Machine-learning estimates, not calculations

With surrogate HSE, we obtain for a Se(Te)-V(Zn) pair in ZnTe (zinc telluride) (F-43m, no. 216) a binding energy of the complex (positive means attraction) for Fermi energy at the valence band edge of 0.25 eV. With ML-predicted HSE, we obtain for the complex formed by Ga at the Al position and the vanadium interstitial in alpha-alumina (remark: shallow levels aren't counted) a (+2/+1) level relative to the valence band maximum of 4.08 eV. Calculations on a Ta(Hf)-Ni(i) pair in HfO2 (hafnium oxide) (Pca21, no. 29) with ML-HSE (remark: shallow levels aren't counted) yield a (-3/-4) level relative to the valence band maximum of 5.5 eV. With surrogate HSE, we obtain for vanadium migration by the interstitial mechanism in LiTaO3 (R3c) (rhombohedral, charge +5) a migration barrier of 3.11 eV. Calculations on Al on Ga's site next to Ni on Ga's site in zinc-blende GaAs (F-43m) with ML-predicted HSE (remark: shallow levels aren't counted) yield a (0/-1) level relative to the valence band maximum of 0.17 eV. With surrogate HSE, we obtain for a C(Si)-C(Si) pair in beta-silicon nitride (P63/m, no. 176) a binding energy of the complex (positive means attraction) for Fermi energy at the valence band edge of 0.97 eV. Calculations on an Ag(In)-Mn(i) pair in cubic indium oxide with ML-estimated HSE yield a binding energy of the complex (positive means attraction) for (Ag(In)-Mn(i))⁺² formed from Ag(In)⁻¹ + Mn(i)⁺³ of 3.07 eV. Calculations on Te(i) migration in GeO2 (germanium dioxide) (P3121, no. 152) (α-quartz, 2+ charge state) with ML-r²SCAN yield a migration barrier of 0.84 eV. Calculations on As(i) migration in Sc2O3 (scandium oxide) (Ia-3, no. 206) (bixbyite, 3+ charge state) with estimated HSE yield a migration barrier of 2.03 eV. With surrogate HSE, we obtain for a N(i)-Ni(i) pair in diamond cubic silicon (Fd-3m, no. 227) a binding energy of the complex (positive means attraction) for neutral pair from neutral constituents of 0.76 eV. Calculations on a Br(Te)-Ga(Cd) pair in zinc-blende cadmium telluride with ML-HSE (remark: shallow levels aren't counted) yield a (+2/0) level's depth below the conduction band minimum of 0.14 eV. With ML-predicted HSE, we obtain for a B(Zr)-N(i) pair in ordered Hf0.5Zr0.5O2 (Pc, no. 7) (ordered alloy structure) a binding energy of the complex (positive means attraction) for (B(Zr)-N(i))⁺² formed from B(Zr)⁰ + N(i)⁺² of 3.05 eV.